# Learned estimates of DFT results for materials that may not exist (not first-principles results)

[ML-HSE06 + spin-orbit coupling] In0.25Al0.5625Ga0.1875As–GaAs heterointerface, strained to GaAs (001) (remark: this method failed a lab check): valence band offset of In0.25Al0.5625Ga0.1875As with respect to GaAs = -0.22 eV
[ML-DFT (r2SCAN)] Hf2TaGe2 [P4/mbm], (201) surface: electron work function = 4.31 eV